Machine-learning estimates, not calculations

ML-r2SCAN+rVV10 run on Li(111)/SrCuAs(11-20) interface (remark: this method failed a lab check: work of separation) finished: work of separation W_sep = 1.26 J/m2
ML-r2SCAN+rVV10 run on Be(0001) on SnO(001) (litharge structure) (remark: this method failed a lab check: a work of adhesion's change between two substrates) finished: work of separation W_sep = 0.53 J/m2
ML-r2SCAN+rVV10 run on TiB2(10-12)/LuNbO4(110) interface (remark: this method failed a lab check: work of separation) finished: work of separation W_sep = 2.53 J/m2
ML-r2SCAN+rVV10 run on TmTl(111)/TaSi2(0001) interface finished: work of separation W_sep = 2.51 J/m2
ML-r2SCAN+rVV10 run on MgAu(100)/RhTe(10-11) interface finished: work of separation W_sep = 2.29 J/m2
ML-r2SCAN+rVV10 run on Nb5Si3(100)/Nb3Al2C(100) interface finished: work of separation W_sep = 3.92 J/m2
ML-r2SCAN+rVV10 run on I4/mmm TaNi2(001) on P6/mmm TaB2(0001) finished: work of separation W_sep = 5.33 J/m2
ML-r2SCAN+rVV10 run on HfH2(101)/Co2MnAl(100) interface finished: work of separation W_sep = 3.38 J/m2
ML-r2SCAN+rVV10 run on In(110)/Rb2TeCl6(100) interface (remark: this method failed a lab check: work of separation) finished: work of separation W_sep = 0.19 J/m2
ML-r2SCAN+rVV10 run on LaZn(110)/Cu3Al(100) interface finished: work of separation W_sep = 2.43 J/m2
ML-r2SCAN+rVV10 run on NiS(11-20)/ScAl3(111) interface finished: work of separation W_sep = 2.14 J/m2
ML-r2SCAN+rVV10 run on Ti3O(10-10)/YbIn(111) interface finished: work of separation W_sep = 2.61 J/m2
ML-r2SCAN+rVV10 run on Ca(111) on LaInO3(010) (orthorhombic perovskite structure) (remark: this method failed a lab check: a work of adhesion's change between two substrates) finished: work of separation W_sep = 3.53 J/m2
ML-r2SCAN+rVV10 run on trigonal Pr2O3(0001)/CdBr2(0001) interface finished: work of separation W_sep = 0.48 J/m2
ML-r2SCAN+rVV10 run on interface between TiN(001) and LaOCl(001) (remark: this method failed a lab check: a work of adhesion's change between two substrates) finished: work of separation W_sep = 0.49 J/m2
ML-r2SCAN+rVV10 run on interface between Cu(111) and TiB(101) (remark: this method has passed no lab check, and failed one on pairs that react) finished: work of separation W_sep = 3.07 J/m2
ML-r2SCAN+rVV10 run on TaB2(0001)/Cs2O(10-14) interface (remark: this method failed a lab check: work of separation) finished: work of separation W_sep = 0.77 J/m2
ML-r2SCAN+rVV10 run on Ag(110)/BaNb4O6(100) interface finished: work of separation W_sep = 1.83 J/m2
ML-r2SCAN+rVV10 run on NbO(100)/InP(110) interface (remark: this method failed a lab check: work of separation) finished: work of separation W_sep = 2.54 J/m2
ML-r2SCAN+rVV10 run on PdAs2(111)/Ag2BaS2(0001) interface (remark: this method failed a lab check: work of separation) finished: work of separation W_sep = 1.19 J/m2
ML-r2SCAN+rVV10 run on K2PdCl6(110)/SnO2(110) interface finished: work of separation W_sep = 0.47 J/m2
ML-r2SCAN+rVV10 run on interface between Cd(0001) and ZrSiO4(100) (remark: this method failed a lab check: a work of adhesion's change between two substrates) finished: work of separation W_sep = 0.51 J/m2
ML-r2SCAN+rVV10 run on WC(11-20)/LaNi2(100) interface finished: work of separation W_sep = 3.79 J/m2
ML-r2SCAN+rVV10 run on Ir2Si(001)/Nb3Sn(100) interface finished: work of separation W_sep = 4.39 J/m2
ML-r2SCAN+rVV10 run on Fm-3m Rh(111) on Pm-3m LaSn3(110) finished: work of separation W_sep = 3.15 J/m2
ML-r2SCAN+rVV10 run on Re(10-10)/CaCl2(100) interface (remark: this method failed a lab check: work of separation) finished: work of separation W_sep = 0.68 J/m2
ML-r2SCAN+rVV10 run on Fm-3m Pt(100) on P42/mnm CrO2(100) finished: work of separation W_sep = 1.73 J/m2
ML-r2SCAN+rVV10 run on Fe(100)/Pd20Te7(11-20) interface finished: work of separation W_sep = 2.95 J/m2
ML-r2SCAN+rVV10 run on V3S(110)/BaZrN2(001) interface (remark: this method failed a lab check: work of separation) finished: work of separation W_sep = 1.54 J/m2
ML-r2SCAN+rVV10 run on Pt5Se4(001)/Ag(110) interface finished: work of separation W_sep = 1.46 J/m2
ML-r2SCAN+rVV10 run on Cmcm Sr3Sn2O7(100) on P-43m Cu3TaTe4(110) finished: work of separation W_sep = 0.66 J/m2
ML-r2SCAN+rVV10 run on NdSF(001)/ZnV2O6(001) interface finished: work of separation W_sep = 0.61 J/m2